ML-r2SCAN with hybrid band edges gives the a-La<sub>0.6</sub>Tb<sub>0.4</sub>O<sub>1.5</sub>/GaN heterojunction (remark: a learned potential made the glass; this method failed a lab check; 4f levels left out) a conduction band offset (La<sub>0.6</sub>Tb<sub>0.4</sub>O<sub>1.5</sub> relative to GaN) of 1.56 eV. ML-r2SCAN with hybrid band edges predicts that the a-Dy<sub>2</sub>Zr<sub>2</sub>O<sub>7</sub>/Ge heterojunction (remark: a learned potential made the glass; this method failed a lab check; 4f levels left out) has a conduction band offset (Dy<sub>2</sub>Zr<sub>2</sub>O<sub>7</sub> relative to Ge) of 2.48 eV.